Machine-learning estimates, not calculations

At the ML-predicted r²SCAN+rVV10 level, Pm-3m MgPd(100) on P4/nmm BiOF(001) (remark: this method failed a lab check: work of separation) shows a work of separation (WoS) of 0.99 J m⁻².

At the ML-predicted r²SCAN+rVV10 level, a film of FePt (001) (P4/mmm) on TiSe$_{2}$ (0001) (P$\bar{3}$m1) shows a work of separation (WoS) of 1.61 J m⁻².

At the ML-predicted r²SCAN+rVV10 level, a film of CuGaSe$_{2}$ (110) (I$\bar{4}$2d) on CaZrO$_{3}$ (001) (Pnma) shows a work of separation (WoS) of 1.01 J m⁻².

According to ML-predicted r²SCAN+rVV10, a film of NbGa$_{3}$ (101) (I4/mmm) on In (001) (I4/mmm) has a work of separation (WoS) of 1.97 J m⁻².

According to ML-predicted r²SCAN+rVV10, a film of NbB$_{2}$ (10$\bar{1}$1) (P6/mmm) on BaBiO$_{3}$ (10$\bar{1}$) (C2/m) (remark: this method failed a lab check: work of separation) has a work of separation (WoS) of 2.75 J m⁻².

At the ML-predicted r²SCAN+rVV10 level, a film of NdCd (110) (Pm$\bar{3}$m) on TaTe$_{4}$ (100) (P4/mcc) shows a work of separation (WoS) of 1.43 J m⁻².

According to ML-predicted r²SCAN+rVV10, a film of Ag$_{2}$F (01$\bar{1}$1) (P$\bar{3}$m1) on InP (110) (F$\bar{4}$3m) (remark: this method failed a lab check: work of separation) has a work of separation (WoS) of 1.08 J m⁻².

At the ML-predicted r²SCAN+rVV10 level, Pnma SrNbO3(010) on Fddd TiSi2(111) shows a work of separation (WoS) of 1.55 J m⁻².

At the ML-predicted r²SCAN+rVV10 level, a film of Sc$_{2}$C (01$\bar{1}$1) (P$\bar{3}$m1) on IrO$_{2}$ (110) (P4$_{2}$/mnm) shows a work of separation (WoS) of 6.43 J m⁻².

At the ML-predicted r²SCAN+rVV10 level, a film of Bi$_{2}$Ir$_{2}$O$_{7}$ (110) (Fd$\bar{3}$m) on AlInAs$_{2}$ (100) (P$\bar{4}$m2) [zincblende (110)] (remark: this method failed a lab check: work of separation) shows a work of separation (WoS) of 1.85 J m⁻².

According to ML-predicted r²SCAN+rVV10, La (001) in contact with anti-rutile-structured Ti$_{2}$N (111) (remark: this method has passed no lab check, and failed one on pairs that react) has an interfacial cleavage energy of 2.05 J m⁻².

At the ML-predicted r²SCAN+rVV10 level, a film of CdP$_{2}$ (100) (Pna2$_{1}$) on SiC (110) (F$\bar{4}$3m) shows a work of separation (WoS) of 1.29 J m⁻².

According to ML-predicted r²SCAN+rVV10, Fm-3m Pt(100) on P6/mmm ThNi2(10-10) has a work of separation (WoS) of 5.59 J m⁻².

According to ML-predicted r²SCAN+rVV10, a film of HfGe$_{2}$ (001) (Cmcm) on AuSn (0001) (P6$_{3}$/mmc) has a work of separation (WoS) of 1.96 J m⁻².

According to ML-predicted r²SCAN+rVV10, Pb(111) on CaTiO3(100) (orthorhombic perovskite structure) (remark: this method failed a lab check: a work of adhesion's change between two substrates) has an interfacial cleavage energy of 0.43 J m⁻².

According to ML-predicted r²SCAN+rVV10, P21/c MoO2(100) on Pnna BiTaO4(010) (remark: this method failed a lab check: work of separation) has a work of separation (WoS) of 1.29 J m⁻².

According to ML-predicted r²SCAN+rVV10, a film of Bi (01$\bar{1}$5) (R$\bar{3}$m) on NbC (100) (Fm$\bar{3}$m) has a work of separation (WoS) of 0.76 J m⁻².

At the ML-predicted r²SCAN+rVV10 level, a film of Co$_{2}$FeAl (111) (Fm$\bar{3}$m) on PbTi$_{3}$O$_{7}$ (001) (P2$_{1}$/m) (remark: this method failed a lab check: work of separation) shows a work of separation (WoS) of 2.25 J m⁻².

At the ML-predicted r²SCAN+rVV10 level, a film of NbAu$_{2}$ (11$\bar{2}$0) (P6/mmm) on La (100) (Fm$\bar{3}$m) shows a work of separation (WoS) of 3.05 J m⁻².

According to ML-predicted r²SCAN+rVV10, a film of LaPb$_{3}$ (100) (Pm$\bar{3}$m) on PtSi (100) (Pnma) has a work of separation (WoS) of 2.32 J m⁻².

At the ML-predicted r²SCAN+rVV10 level, a film of NiB (111) (Cmcm) on Mo (110) (Im$\bar{3}$m) shows a work of separation (WoS) of 4.9 J m⁻².

At the ML-predicted r²SCAN+rVV10 level, a film of Nb$_{5}$B$_{6}$ (010) (Cmmm) on NbP (103) (I4$_{1}$md) shows a work of separation (WoS) of 4.54 J m⁻².

At the ML-predicted r²SCAN+rVV10 level, a film of SrHg (111) (Pm$\bar{3}$m) on TbZn (111) (Pm$\bar{3}$m) shows a work of separation (WoS) of 1.88 J m⁻².

According to ML-predicted r²SCAN+rVV10, Fd-3m LiGa(110) on I4/mmm NbPd3(101) has a work of separation (WoS) of 3.03 J m⁻².

According to ML-predicted r²SCAN+rVV10, C2/m In2Si2O7(010) on I4/mmm SrO2(001) has a work of separation (WoS) of 0.84 J m⁻².

At the ML-predicted r²SCAN+rVV10 level, F-43m BeS(110) on I-42d AgAlTe2(101) shows a work of separation (WoS) of 0.28 J m⁻².

According to ML-predicted r²SCAN+rVV10, P63/mmc Ta2GaC(0001) on P-3m1 SnS2(0001) (remark: this method failed a lab check: work of separation) has a work of separation (WoS) of 3.98 J m⁻².

At the ML-predicted r²SCAN+rVV10 level, a film of PrB$_{6}$ (111) (Pm$\bar{3}$m) on CrB (010) (Cmcm) shows a work of separation (WoS) of 3.41 J m⁻².

At the ML-predicted r²SCAN+rVV10 level, Pm-3m YB6(110) on P4132 Mo3Al2C(110) shows a work of separation (WoS) of 3.85 J m⁻².

At the ML-predicted r²SCAN+rVV10 level, a film of Cr (111) (Im$\bar{3}$m) on MgO (100) (Fm$\bar{3}$m) (remark: this method failed a lab check: work of separation) shows a work of separation (WoS) of 1.36 J m⁻².

At the ML-predicted r²SCAN+rVV10 level, Pa-3 PdSb2(100) on Fm-3m LaP(100) (remark: this method failed a lab check: work of separation) shows a work of separation (WoS) of 0.96 J m⁻².

According to ML-predicted r²SCAN+rVV10, C2/m AlNbO4(001) on P21/c Ba2Bi2O5(100) has a work of separation (WoS) of 0.74 J m⁻².